Estimates for ideal, clean interfaces

Crystal & Functional & Remark & Result \\
\hline
cubic TiIr₃(110) grown on monoclinic SrNb₂O₆(010) & ML-predicted r2SCAN+rVV10 & this method failed a lab check: work of separation & work of separation (WoS) 1.66 J m-2 \\
orthorhombic YGe₃(010) grown on L12 NbIr₃(100) & ML-predicted r2SCAN+rVV10 & - & work of separation (WoS) 5.05 J m-2 \\
tetragonal Ti₂N(110) grown on zircon-type CaCrO₄(100) & ML-predicted r2SCAN+rVV10 & this method failed a lab check: work of separation & work of separation (WoS) 4.32 J m-2 \\
cubic PtSn₂(111) grown on trigonal TiTe₂(0001) & ML-predicted r2SCAN+rVV10 & - & work of separation (WoS) 0.54 J m-2 \\
hexagonal NiSb(101̄0) grown on trigonal La₂O₃(0001) & ML-predicted r2SCAN+rVV10 & this method failed a lab check: work of separation & work of separation (WoS) 0.43 J m-2 \\
K(110) on WSi-ended W5Si3(110) (W5Si3 structure) & ML-predicted r2SCAN+rVV10 & this method has passed no lab check, and failed one on pairs that react & interfacial cleavage energy 1.08 J m-2 \\
orthorhombic BiTi₈O₇(010) grown on orthorhombic AgCu₂PS₄(010) & ML-predicted r2SCAN+rVV10 & this method failed a lab check: work of separation & work of separation (WoS) 1.12 J m-2 \\
fcc Al(100) grown on tetragonal AgAuF₄(100) & ML-predicted r2SCAN+rVV10 & this method failed a lab check: work of separation & work of separation (WoS) 4.09 J m-2 \\
rhombohedral Bi₂Te₂Se(0001) grown on cubic Si(111) & ML-predicted r2SCAN+rVV10 & - & work of separation (WoS) 0.91 J m-2 \\
P-4m2 Si3Ge(110) [diamond structure (100)] on P63/mmc CuAlO2(10-10) & ML-predicted r2SCAN+rVV10 & - & work of separation (WoS) 1.09 J m-2 \\
Pm-3m LaMg(110) on Fm-3m Co2MnGa(110) & ML-predicted r2SCAN+rVV10 & - & work of separation (WoS) 2.91 J m-2 \\
fcc Rh(111) grown on tetragonal K₂MgH₄(001) & ML-predicted r2SCAN+rVV10 & this method failed a lab check: work of separation & work of separation (WoS) 1.19 J m-2 \\
bcc V(110) grown on rhombohedral Sb₂TeSe₂(0001) & ML-predicted r2SCAN+rVV10 & this method failed a lab check: work of separation & work of separation (WoS) 2.28 J m-2 \\
P63/mmc MoS2(0001) on P-3m1 MgI2(0001) & ML-predicted r2SCAN+rVV10 & - & work of separation (WoS) 0.25 J m-2 \\
Ce(111) on rutile-structured ZnF₂(110) & ML-predicted r2SCAN+rVV10 & this method failed a lab check: a work of adhesion's change between two substrates & interfacial cleavage energy 1.64 J m-2 \\
I4/mmm Mn2Au(001) on I4/mmm BaO2(001) & ML-predicted r2SCAN+rVV10 & this method failed a lab check: work of separation & work of separation (WoS) 3.45 J m-2 \\
hexagonal TaSi₂(101̄0) grown on PbFCl-type NdOCl(001) & ML-predicted r2SCAN+rVV10 & this method failed a lab check: work of separation & work of separation (WoS) 0.73 J m-2 \\
Fd-3m YRh2(100) on Fm-3m ZrB12(100) & ML-predicted r2SCAN+rVV10 & - & work of separation (WoS) 4.49 J m-2 \\
Fm-3m ScAs(100) on P63/mmc Nb2AlC(0001) & ML-predicted r2SCAN+rVV10 & - & work of separation (WoS) 3.28 J m-2 \\
P6/mmm ScB2(10-11) on Pm-3n V3Sb(100) & ML-predicted r2SCAN+rVV10 & - & work of separation (WoS) 3.41 J m-2 \\
tetragonal Ba₂Nb₅O₉(001) grown on orthorhombic Sr₂In₂O₅(100) & ML-predicted r2SCAN+rVV10 & this method failed a lab check: work of separation & work of separation (WoS) 2.27 J m-2 \\
Fm-3m Rh(110) on R-3c Ni3C(01-12) & ML-predicted r2SCAN+rVV10 & - & work of separation (WoS) 4.28 J m-2 \\
rhombohedral MoB₂(101̄4) grown on orthorhombic Pd₃S(111) & ML-predicted r2SCAN+rVV10 & - & work of separation (WoS) 3.25 J m-2 \\
CsCl-type YbPd(111) grown on cubic CoAl(110) & ML-predicted r2SCAN+rVV10 & - & work of separation (WoS) 2.84 J m-2 \\
M-LiTa₃O₈(010) grown on hexagonal MgTe(101̄0) & ML-predicted r2SCAN+rVV10 & - & work of separation (WoS) 0.78 J m-2 \\
hexagonal Ti₅Si₃(0001) grown on β-W(111) & ML-predicted r2SCAN+rVV10 & - & work of separation (WoS) 5.72 J m-2 \\
tetragonal Zr₂Ni(211) grown on tetragonal CuBSe₂(101) & ML-predicted r2SCAN+rVV10 & this method failed a lab check: work of separation & work of separation (WoS) 3.04 J m-2 \\
Pm-3m BaMoO3(100) on Pbam PbZrO3(100) & ML-predicted r2SCAN+rVV10 & this method failed a lab check: work of separation & work of separation (WoS) 1.39 J m-2 \\
cubic RuAl(111) grown on fcc Au(111) & ML-predicted r2SCAN+rVV10 & - & work of separation (WoS) 3.31 J m-2 \\
tetragonal MnAl(001) grown on rhombohedral InF₃(112̄0) & ML-predicted r2SCAN+rVV10 & this method failed a lab check: work of separation & work of separation (WoS) 2.28 J m-2 \\
CsCl-type NdHg(111) grown on hexagonal LiPd(0001) & ML-predicted r2SCAN+rVV10 & - & work of separation (WoS) 2.56 J m-2 \\
α-Pt₂Si(101) grown on D03 Fe₃Si(111) & ML-predicted r2SCAN+rVV10 & - & work of separation (WoS) 4.4 J m-2 \\